These calculated values have been blurred a little, so none is exact

Formula & Symmetry & System & Theory & Remark & Result \\
\hline
monoclinic HfO$_2$ & - & Zr–Al complex (ZrHf–AlHf) & approximate HSE06 hybrid DFT & the host may rearrange around Al_Hf–Zr_Hf(+1); the host may rearrange around Al_Hf(+1) & pair binding energy (Fermi level at the host's own trapped hole's level, positive if bound) -0.23 eV \\
Si-I & - & Sn–Sb complex (SnSi–SbSi) & approximate HSE06 hybrid DFT & - & pair binding energy (Fermi level in the middle of the gap, positive if bound) -0.31 eV \\
wurtzite GaN & P63mc & Be on Ga's site next to Li on Ga's site & approximate HSE06 hybrid DFT & - & pair binding energy ((Be$_{\mathrm{Ga}}$–Li$_{\mathrm{Ga}}$)$^{-3}$ formed from Be$_{\mathrm{Ga}}^{-1}$ + Li$_{\mathrm{Ga}}^{-2}$, positive if bound) -0.61 eV \\
HfZrO$_4$ & Pc & La–Ga complex (LaHf–GaHf), compositionally ordered alloy & approximate HSE06 hybrid DFT & the host may rearrange around Ga_Hf–La_Hf(+1); a lower state of Ga_Hf–La_Hf(+1) may be missing; the host may rearrange around La_Hf(+1) & pair binding energy ((Ga$_{\mathrm{Hf}}$–La$_{\mathrm{Hf}}$)$^{+1}$ formed from Ga$_{\mathrm{Hf}}^{0}$ + La$_{\mathrm{Hf}}^{+1}$, positive if bound) 1.72 eV \\